# Output of a DFT surrogate for known or invented materials

| crystal | space group | system | method | result |
|---|---|---|---|---|
| magnesium gallium phosphide (Mg3Ga2P4) | I-42m, #121 | (100) surface | ML-RPBE | adsorption energy of atomic nitrogen at the GGA-RPBE level 0.47 eV |
| Fe-Pt-Cu compound Fe2Pt3Cu | P4/mmm, #123 | (100) surface | ML-BEEF-vdW, on RPBE's structures | ΔE_ads of H* (DFT, BEEF-vdW) -0.37 eV |
| RbTaOBr4 | C2, #5 | (201) surface | an ML model of the study of adsorption in HSE06+D4 (starting from r2SCAN+rVV10's structures) | sulfur adsorption energy E_ads at the HSE06-D4 level 0.99 eV |
| CaPd2Ga5 | Immm | (110) surface | an ML model of the study of adsorption in HSE06+D4 (starting from r2SCAN's structures) | hydrogen adsorption energy E_ads at the HSE06-D4 level -0.19 eV |
| Sc2Al3Si | Pmm2 | (111) surface | an ML model of the study of adsorption in HSE06+D4 (starting from r2SCAN's structures) | chlorine adsorption energy E_ads at the HSE06-D4 level -2.00 eV |
| Ti-Mn-Al compound TiMnAl | Amm2, #38 | (100) surface | ML-RPBE | adsorption energy of atomic hydrogen at the GGA-RPBE level -0.54 eV |
| vanadium molybdenum oxide (VMo2O6) | C2/c, #15 | (31-1) surface | an ML model of the study of adsorption in HSE06+D4 (starting from r2SCAN's structures) | OH adsorption energy (HSE06+D4) -0.86 eV |
| AlPt3Si4 | P21/m | (10-1) surface | ML-RPBE | adsorption energy of atomic sulfur at the GGA-RPBE level -1.01 eV |
| La12Te5Pt2S5 | C2/m, #12 | (001) surface | ML-DFT-r2SCAN | E_ads(H) from r2SCAN -0.86 eV |
| Mn-Rh-Sc compound MnRh15Sc4 | P4/mmm, #123 | (101) surface | ML-DFT-r2SCAN | adsorption energy of NH3 calculated with the r²SCAN functional -1.14 eV |
| LaRh4Si4 | I4/m | (114) surface | ML-RPBE | adsorption energy of atomic hydrogen at the GGA-RPBE level -0.27 eV |
| YPtAs | P63/mmc | (10-14) surface | ML-RPBE | energy of adsorption of CH3 (GGA-RPBE) 0.48 eV |
| manganese vanadium oxide (Mn6VO12) | Cmcm, #63 | (131) surface | ML-BEEF-vdW, on RPBE's structures | OH adsorption energy (BEEF-vdW) 0.32 eV |
| strontium iron oxide (Sr2Fe2O7) | Fd-3m, #227 | (100) surface | ML-RPBE | adsorption energy of atomic oxygen at the GGA-RPBE level 1.96 eV |
| zirconium telluride (ZrTe2) | C2/m, #12 | (20-1) surface | ML-RPBE | energy of adsorption of CH3 (GGA-RPBE) 1.15 eV |
| molybdenum vanadium arsenide (MoVAs3) | C2/m, #12 | (100) surface | ML-RPBE | adsorption energy of atomic hydrogen at the GGA-RPBE level 0.18 eV |